Output of a DFT surrogate for possibly hypothetical materials

| Compound | Symmetry | Theory | ΔE_O* (r2SCAN) [eV] |
|---|---|---|---|
| InRh2Zr2 (101) | No. 136 | ML-DFT-r2SCAN | -2.08 |